Surrogate-model predictions

crystal & method & work of separation [J/m²] \\
\hline
Fm-3m TiN(100) on P4/nmm PaAs2(001) & ML-estimated r2SCAN+rVV10 & 0.92 \\